| crystal | symmetry | method | room-temperature resistivity [μΩ·cm] |
|---|---|---|---|
| NiHf2N2 | I4/mmm | ML-r2SCAN meta-GGA | 18.9 |
| Ti8CuNi3Sn4 | P-62m | ML-DFT (PBEsol) | 99 |
| YRhSn | P-62m | ML-PBEsol + SOC | 62 |
| SrCo2In9 | P6/mmm | ML-r2SCAN meta-GGA | 30.2 |